Output of a DFT surrogate for possibly hypothetical materials (not first-principles results):

As$_{25}$Se$_{25}$Te$_{50}$ glass by ML-r2SCAN+D3 (remark: a learned potential made the glass) → predicted gap without tail states 1.09 eV
Li3Tb3Cu6Ni4P9 (P4/nmm) by ML-r2SCAN → energy of formation -0.80 eV per atom
monoclinic Pr$_{3}$Si$_{2}$O$_{8}$Br (C2/c, no. 15) by ML-r2SCAN → bulk modulus 109 GPa
trigonal Ti$_{6}$O (P$\bar{3}$1m, no. 162) by ML-r2SCAN (remark: without LO-TO splitting) → top optical phonon 500 cm⁻¹